Values estimated by a neural network for real and hypothetical materials (not simulated directly)

Formula; Symmetry; Theory; Electron band mass [mₑ]
K4BN2Cl; P321; ML-r2SCAN meta-GGA; 0.48
CsK7W4O8F16; P-1; ML-r2SCAN meta-GGA; 24.4
K2Cu2SeS; Amm2, no. 38; ML-r²SCAN+rVV10; 0.46
Ag2SiS2Se; Cmc21; ML-r²SCAN+rVV10; 0.219
FeIn2Se4 (iron indium selenide); I-4, no. 82; ML-r²SCAN+rVV10; 1.63
Ag3Rb3CdCl8; R-3m, no. 166; ML-r2SCAN meta-GGA; 0.45
AgB(SO4)2; I-4, no. 82; ML-r2SCAN meta-GGA; 0.64
C4H5HgN2O4P; P21/c, no. 14; ML-r²SCAN+rVV10; 2.18